Machine-learning estimates, not calculations

| compound | space group | case | method | charge-neutral pair binding energy [eV] |
|---|---|---|---|---|
| monoclinic HfO2 | P21/c | W on Hf's site next to interstitial Co | ML-estimated HSE06 | 0.44 |